| Crystal | Method | Remark | Hole barrier from the first layer into the second [eV] |
|---|---|---|---|
| BiAl0.75Sc0.25O3–SrSnO3 heterointerface, (001) orientation, at the in-plane lattice constant of La0.5Y0.5AlO3 | an ML model of a dielectric-dependent hybrid+SOC | this method failed a lab check | 1.65 |
| Ca0.5Pb0.5Zr0.75Sn0.25O3/CaZrO3 on SrTiO3(001) | an ML model of a dielectric-dependent hybrid+SOC | this method failed a lab check | 1.49 |
| KTaO3–LaAl0.25Ga0.75O3 heterointerface, (001) orientation, at the in-plane lattice constant of KTaO3 | an ML model of a dielectric-dependent hybrid+SOC | this method failed a lab check | -0.19 |
| β-Al1.5In0.25Ga0.25O3–β-Al0.25In0.5Ga1.25O3 heterointerface, (010) orientation, at the in-plane lattice constant of β-Al0.25In0.5Ga1.25O3 | an ML model of a dielectric-dependent hybrid+SOC | this method failed a lab check | -0.29 |
| Ba0.5Sr0.5Hf0.25Sn0.75O3–SrHf0.5Ti0.5O3 heterointerface, (001) orientation, at the in-plane lattice constant of BaSn0.5Ge0.5O3 | an ML model of a dielectric-dependent hybrid+SOC | this method failed a lab check | -0.41 |
| SrZr0.25Sn0.75O3/KTaO3 on LaAl0.5In0.5O3(001) | an ML model of a dielectric-dependent hybrid+SOC | this method failed a lab check | -0.44 |
| β-In0.25Sc1.75O3–β-Al0.25In0.25Ga1.5O3 heterointerface, (010) orientation, at the in-plane lattice constant of β-Lu2O3 | an ML model of a dielectric-dependent hybrid+SOC | this method failed a lab check | -0.02 |
| K0.5Na0.5NbO3/Sr0.5Ca0.5Sn0.25Ti0.75O3 on KTa0.75Sb0.25O3(001) | an ML model of a dielectric-dependent hybrid+SOC | this method failed a lab check | 0.17 |
| KNbO3–Sr0.5Pb0.5TiO3 heterointerface, (001) orientation, at the in-plane lattice constant of La0.5Bi0.5ScO3 | an ML model of a dielectric-dependent hybrid+SOC | this method failed a lab check | -0.70 |
| PbHf0.75Sn0.25O3–CaZr0.75Hf0.25O3 heterointerface, (001) orientation, at the in-plane lattice constant of Ba0.5Sr0.5HfO3 | an ML model of a dielectric-dependent hybrid+SOC | this method failed a lab check | 0.99 |
| β-Al1.25In0.25Ga0.5O3–β-Al0.25In0.5Ga1.25O3 heterointerface, (001) orientation, at the in-plane lattice constant of β-Al0.5In0.25Ga1.25O3 | an ML model of a dielectric-dependent hybrid+SOC | this method failed a lab check | -0.39 |
| β-Al0.25In0.25Ga1.5O3–β-AlIn0.25Ga0.75O3 heterointerface, (001) orientation, at the in-plane lattice constant of β-In0.25Ga1.75O3 | an ML model of a dielectric-dependent hybrid+SOC | this method failed a lab check | 0.15 |
| Ba0.5Sr0.5HfO3–KNbO3 heterointerface, (001) orientation, at the in-plane lattice constant of LaScO3 | an ML model of a dielectric-dependent hybrid+SOC | this method failed a lab check | -0.54 |
| BaGeO3–SrTiO3 heterointerface, (001) orientation, at the in-plane lattice constant of SrTiO3 | an ML model of a dielectric-dependent hybrid+SOC | this method failed a lab check | -0.12 |
| β-Al0.5In0.5GaO3/β-Al0.75In0.25GaO3 on β-Ga2O3(−201) | an ML model of a dielectric-dependent hybrid+SOC | this method failed a lab check | 0.36 |
| Ba0.5Pb0.5ZrO3–La0.5Y0.5ScO3 heterointerface, (001) orientation, at the in-plane lattice constant of Sr0.5Pb0.5ZrO3 | an ML model of a dielectric-dependent hybrid+SOC | this method failed a lab check | 0.41 |
| Sr0.5Pb0.5HfO3–NaNbO3 heterointerface, (001) orientation, at the in-plane lattice constant of KTaO3 | an ML model of a dielectric-dependent hybrid+SOC | this method failed a lab check | 0.73 |
| La0.5Bi0.5YO3–LaScO3 heterointerface, (001) orientation, at the in-plane lattice constant of Sr0.5Pb0.5TiO3 | an ML model of a dielectric-dependent hybrid+SOC | this method failed a lab check | 0.99 |
| SrHf0.5Ti0.5O3–SrSnO3 heterointerface, (001) orientation, at the in-plane lattice constant of PbHf0.25Sn0.75O3 | an ML model of a dielectric-dependent hybrid+SOC | this method failed a lab check | 0.49 |
| PbZr0.25Ti0.75O3–Na0.5Ag0.5TaO3 heterointerface, (001) orientation, at the in-plane lattice constant of Ba0.5Pb0.5TiO3 | an ML model of a dielectric-dependent hybrid+SOC | this method failed a lab check | 0.62 |
| Ba0.5Pb0.5Sn0.5Ti0.5O3–KNbO3 heterointerface, (001) orientation, at the in-plane lattice constant of SrHf0.25Ti0.75O3 | an ML model of a dielectric-dependent hybrid+SOC | this method failed a lab check | 0.42 |
| β-Al0.5In0.25Ga1.25O3–β-Al0.75In0.25GaO3 heterointerface, (001) orientation, at the in-plane lattice constant of β-AlGaO3 | an ML model of a dielectric-dependent hybrid+SOC | this method failed a lab check | 0.10 |
| Ba0.5Pb0.5SnO3–KNbO3 heterointerface, (001) orientation, at the in-plane lattice constant of BiScO3 | an ML model of a dielectric-dependent hybrid+SOC | this method failed a lab check | -0.06 |
| β-Al1.25Ga0.75O3–β-Al0.75Ga1.25O3 heterointerface, (010) orientation, at the in-plane lattice constant of β-Al0.75In0.25GaO3 | an ML model of a dielectric-dependent hybrid+SOC | this method failed a lab check | -0.10 |
| β-Ga2O3–β-Al1.25Ga0.75O3 heterointerface, (−201) orientation, at the in-plane lattice constant of β-Al0.75Ga1.25O3 | an ML model of a dielectric-dependent hybrid+SOC | this method failed a lab check | 0.32 |
| Sr0.5Ca0.5SnO3–AgNbO3 heterointerface, (001) orientation, at the in-plane lattice constant of SrSnO3 | an ML model of a dielectric-dependent hybrid+SOC | this method failed a lab check | -1.44 |
| β-Al1.25In0.25Ga0.5O3/β-AlYO3 on β-Ga2O3(001) | an ML model of a dielectric-dependent hybrid+SOC | this method failed a lab check | -0.09 |
| BaHf0.5Ti0.5O3–SrSnO3 heterointerface, (001) orientation, at the in-plane lattice constant of GdScO3 | an ML model of a dielectric-dependent hybrid+SOC | this method failed a lab check | 0.61 |
| PbHfO3–La0.5Bi0.5In0.5Y0.5O3 heterointerface, (001) orientation, at the in-plane lattice constant of SrTiO3 | an ML model of a dielectric-dependent hybrid+SOC | this method failed a lab check | 0.01 |
| β-Al1.25Ga0.75O3–β-Al1.5Ga0.5O3 heterointerface, (−201) orientation, at the in-plane lattice constant of β-AlGaO3 | an ML model of a dielectric-dependent hybrid+SOC | this method failed a lab check | 0.09 |
| BiGaO3/AgNbO3 on LSAT(001) | an ML model of a dielectric-dependent hybrid+SOC | this method failed a lab check | -0.09 |
| β-Al0.75Ga1.25O3–β-In1.25Ga0.75O3 heterointerface, (010) orientation, at the in-plane lattice constant of β-Al0.75In0.5Ga0.75O3 | an ML model of a dielectric-dependent hybrid+SOC | this method failed a lab check | -0.15 |